Q: What does ML-DD-RSH-CAM give for the Va(F) defect in Rb3AmF8 (I4/mmm) (remark: further charges may be stable)?
A: The (0/−) CTL above the VBM is 5.71 eV.